Surrogate-model predictions

Task: estimate the estimated HSE06 result for Ca on Ga's site next to Hf on Ga's site in hexagonal GaN.
Answer: charge-neutral pair binding energy 3.28 eV

Task: estimate the ML-predicted HSE06 result for substitutional Sb on the Si sublattice next to interstitial Na in SiGe, ordered as zinc blende (the real alloy is random).
Answer: charge-conserving binding energy for Sb_Si(+1) + Na_i(+1) → Sb_Si–Na_i(+2) -0.28 eV

Q: What does ML-estimated HSE06 give for a complex of cadmium substituting for indium and a scandium atom occupying an indium site in InGaZnO4 in P2/m (an ordered alloy)?
A: The complex binding energy, Cd_In(-1) + Sc_In(0) → Cd_In–Sc_In(-1) is 0.07 eV.

Task: estimate the surrogate HSE06 result for B in place of one Zr atom next to Mg on the Zr site in HfZrO4 in Pc (an ordered alloy).
Answer: pair binding energy (B_Zr(-1) + Mg_Zr(-2) → B_Zr–Mg_Zr(-3)) 0.07 eV

Task: estimate the estimated HSE06 result for Zr replacing a Hf atom beside Si at an O site in monoclinic HfO2 in P21/c.
Answer: binding energy (positive if they attract) (Fermi level at the conduction band's bottom) 0.08 eV

Task: estimate the ML-estimated HSE06 result for an extra Cu atom between lattice sites and the As-on-Si substitution on neighbouring sites in 4H-SiC.
Answer: binding energy with pair and constituents neutral 1.2 eV

Task: estimate the surrogate HSE06 result for the S_O substitutional defect with interstitial F as its nearest neighbour in monoclinic Ga2O3 (remark: shallow levels aren't counted).
Answer: (+4/+3) level measured from the valence band maximum 0.64 eV

Q: What does surrogate HSE06 give for a Be atom at an interstitial site beside Sc replacing an In atom in zinc-blende InP?
A: The binding energy (attraction positive) for Sc_In(0) + Be_i(+2) → Sc_In–Be_i(+2) is 0.16 eV.

Task: estimate the ML-predicted r2SCAN result for the interstitial Sc atom with charge +3 in ZnO (wurtzite).
Answer: energy barrier for diffusion (excluding formation) 1.19 eV

Task: estimate the ML-HSE06 result for an interstitial N atom and Cu at an interstitial site on neighbouring sites in α-quartz SiO2.
Answer: pair binding energy at total charge 0 2.11 eV

Q: What does ML-estimated HSE06 give for the interstitial La atom, q = +3 in fluorite CaF2?
A: The diffusion barrier is 2.8 eV.

Q: What does surrogate r2SCAN give for interstitial As diffusion in MgO in Fm-3m (rock-salt, charge 0)?
A: The long-range migration barrier is 0.63 eV.

Q: What does ML-estimated HSE06 give for the Sn-on-Al substitution as a nearest neighbour of Be substituting for Al in wurtzite AlN in P63mc?
A: The reaction energy gain for Be_Al(-1) + Sn_Al(+1) → Be_Al–Sn_Al(0) is 0.7 eV.

Task: estimate the ML-predicted r2SCAN result for Pt_int with charge +2 in ZnTe (zinc-blende).
Answer: migration energy 0.81 eV

Q: What does estimated HSE06 give for Be on Ge's site next to interstitial Mn in diamond-cubic Ge in Fd-3m?
A: The binding energy of the 0 complex is 1.48 eV.

Task: estimate the estimated HSE06 result for an extra Ni atom between lattice sites directly beside an extra K atom between lattice sites in zinc-blende GaSb.
Answer: binding energy (positive if they attract) (K_i(+1) + Ni_i(0) → K_i–Ni_i(+1)) 0.04 eV

Q: What does surrogate HSE06 give for As on the O sublattice directly beside W at a site normally held by Zr in monoclinic ZrO2 in P21/c?
A: The energy gain upon As_O(+1) + W_Zr(+2) → As_O–W_Zr(+3) is 0.4 eV.

Task: estimate the ML-estimated HSE06 result for F on As's site next to Na on Ga's site in zinc-blende GaAs.
Answer: pair binding energy at total charge 0 2.56 eV

Task: estimate the surrogate r2SCAN result for mobile interstitial Cr [+3] in rhombohedral LaAlO3.
Answer: migration barrier 2.1 eV

Q: What does estimated HSE06 give for Ge on the Cd sublattice adjacent to the Te monovacancy in zinc-blende CdTe?
A: The energy lowering upon pairing, Ge_Cd(0) + v_Te(0) → Ge_Cd–v_Te(0) is 0.78 eV.

Q: What does ML-predicted HSE06 give for Cd occupying one Sn site as a nearest neighbour of Mg occupying one Sn site in alpha-SnO in P4/nmm?
A: The energy released by the reaction Cd_Sn(-2) + Mg_Sn(0) → Cd_Sn–Mg_Sn(-2) is 0.24 eV.

Task: estimate the surrogate HSE06 result for Nb occupying one Sn site adjacent to Si occupying one Sn site in rutile SnO2 in P42/mnm.
Answer: defect-pair binding energy for Nb_Sn(+1) + Si_Sn(0) → Nb_Sn–Si_Sn(+1) 0.23 eV

Task: estimate the surrogate HSE06 result for Ta on the La site beside a Hf_La substitution in A-type La2O3 (remark: shallow levels aren't counted).
Answer: thermodynamic charge transition level (+1/0) from the valence band 4.78 eV

Task: estimate the ML-estimated HSE06 result for the -1 state of Fe_In with a neighbouring V_In in In2O3 in Ia-3 (bixbyite).
Answer: diffusion barrier 2.3 eV

Q: What does estimated HSE06 give for the 1NN complex of Be substituting for Si with an extra Be atom between lattice sites in Si2N2O in Cmc21?
A: The binding energy (attraction positive) for Be_Si(-2) + Be_i(+2) → Be_Si–Be_i(0) is 4.01 eV.

Task: estimate the surrogate HSE06 result for interstitial F next to interstitial vanadium (V, which isn't a vacancy) in zinc-blende GaP in F-43m.
Answer: E_bind (Fᵢ′ + vanadiumᵢ× -> (Fᵢ-vanadiumᵢ)′, > 0 is attractive) 0.46 eV

Task: estimate the ML-estimated r2SCAN result for interstitial Ta diffusion in Cu2O in Pn-3m (cuprite, charge +5).
Answer: kinetic barrier to long-range diffusion 1.25 eV

Q: What does estimated HSE06 give for interstitial Cu with P at a site normally held by Si as its nearest neighbour in silicon (remark: shallow levels aren't counted)?
A: The ε(+2/+1) above the valence band maximum is 0.53 eV.

Task: estimate the ML-HSE06 result for Li on Al's site next to P on O's site in α-Al2O3 in R-3c (remark: shallow levels aren't counted).
Answer: transition level above valence band (+1/0) 3.01 eV

Q: What does ML-predicted r2SCAN give for interstitial Mn, q = +2 in LiTaO3 in R3c (rhombohedral)?
A: The rate-limiting migration barrier is 1.48 eV.

Q: What does ML-predicted HSE06 give for the Si_C substitutional defect immediately neighbouring one Be atom in an interstitial position in diamond?
A: The binding energy evaluated at the conduction band's bottom is 0.08 eV.

Q: What does ML-r2SCAN give for Ru_int [0] in zinc-blende BAs?
A: The migration barrier is 1.8 eV.